Machine-learning estimates, not calculations

* Mo (110) covered by FeNi3 (110): ML-r²SCAN+rVV10 separation work 5.26 J/m²
* Au(001) on CeO2(110) (fluorite structure): ML-r²SCAN+rVV10 (remark: this method failed a lab check: a work of adhesion's change between two substrates) ideal work of separation (W_sep) 0.92 J/m²
* OsSb2 (101) covered by ZrTe2 (0001): ML-r²SCAN+rVV10 (remark: this method failed a lab check: work of separation) separation work 0.8 J/m²
* Ba3In2O6 (001) covered by cubic SrZrO3 (100): ML-r²SCAN+rVV10 separation work 2.55 J/m²
* Pm-3m LiTl(100) on Fm-3m MgO(100): ML-r²SCAN+rVV10 (remark: this method failed a lab check: work of separation) separation work 0.62 J/m²
* Nb(110) on RuB2(210) (ruthenium diboride structure): ML-r²SCAN+rVV10 (remark: this method has passed no lab check, and failed one on pairs that react) ideal work of separation (W_sep) 4.55 J/m²
* Cu3Au (111)/rutile-type TiO2 (100) interface: ML-r²SCAN+rVV10 (remark: this method failed a lab check: a work of adhesion's change between two substrates) ideal work of separation (W_sep) 0.76 J/m²
* Ag2BaSnS4 (100) covered by PtGe (101): ML-r²SCAN+rVV10 (remark: this method failed a lab check: work of separation) separation work 1.03 J/m²
* Fd-3m LaRu2(110) on Fd-3m YPt2(110): ML-r²SCAN+rVV10 separation work 3.9 J/m²
* Pm-3m ScPd3(110) on P42/mnm GeO2(101): ML-r²SCAN+rVV10 (remark: this method failed a lab check: work of separation) separation work 2.79 J/m²
* BiOI (001) covered by Cu2ZnSnSe4 (100): ML-r²SCAN+rVV10 separation work 0.2 J/m²
* CaO2H2 (0001) covered by Ru7B3 (0001): ML-r²SCAN+rVV10 (remark: this method failed a lab check: work of separation) separation work 0.95 J/m²
* AlTaO4 (010) covered by TlAgTe (001): ML-r²SCAN+rVV10 separation work 0.65 J/m²
* Al (001)/Sn-terminated CaSnO3 (010) interface: ML-r²SCAN+rVV10 (remark: this method failed a lab check: a work of adhesion's change between two substrates) ideal work of separation (W_sep) 2.48 J/m²
* Ac (111) covered by Ca (111): ML-r²SCAN+rVV10 separation work 1.22 J/m²
* NdSe (100) covered by NiB (010): ML-r²SCAN+rVV10 separation work 2.07 J/m²
* LiZn (110) covered by δ-NbN (100): ML-r²SCAN+rVV10 separation work 1.53 J/m²
* SrZrN2 (10-14) covered by hexagonal CdS (11-20): ML-r²SCAN+rVV10 separation work 0.83 J/m²
* Fd-3m ZnGa2O4(110) on P42/mcm AgTaF6(001): ML-r²SCAN+rVV10 separation work 0.95 J/m²
* AlPO4 (0001) covered by Ta2Ni (110): ML-r²SCAN+rVV10 (remark: this method failed a lab check: work of separation) separation work 2.85 J/m²
* Fddd TiGe2(111) on Immm Li2PdO2(011): ML-r²SCAN+rVV10 (remark: this method failed a lab check: work of separation) separation work 0.65 J/m²
* P-62m NaO(0001) on R-3m Cs2O(0001): ML-r²SCAN+rVV10 separation work 0.18 J/m²
* Fm-3m HgPo(100) on Fm-3m CsF(100): ML-r²SCAN+rVV10 (remark: this method failed a lab check: work of separation) separation work 0.34 J/m²
* Ta (111) covered by HfB12 (111): ML-r²SCAN+rVV10 separation work 5.84 J/m²
* ZnSb2O6 (100) covered by IrF3 (10-11): ML-r²SCAN+rVV10 separation work 0.84 J/m²
* CaF2 (111) covered by SrHg (110): ML-r²SCAN+rVV10 (remark: this method failed a lab check: work of separation) separation work 0.51 J/m²
* HfSiS (001) covered by Zr3AlN (021): ML-r²SCAN+rVV10 separation work 1.93 J/m²
* BaAgP (10-12) covered by YSi (010): ML-r²SCAN+rVV10 (remark: this method failed a lab check: work of separation) separation work 1.41 J/m²
* Zr3Te (110) covered by LuPd (110): ML-r²SCAN+rVV10 separation work 2.86 J/m²
* LaZn5 (0001) covered by Ta4AlC3 (0001): ML-r²SCAN+rVV10 separation work 4.04 J/m²
* Pd (111)/KCl (110) interface: ML-r²SCAN+rVV10 (remark: this method failed a lab check: a work of adhesion's change between two substrates) ideal work of separation (W_sep) 0.65 J/m²
* WC (10-11) covered by Er (10-11): ML-r²SCAN+rVV10 separation work 3.76 J/m²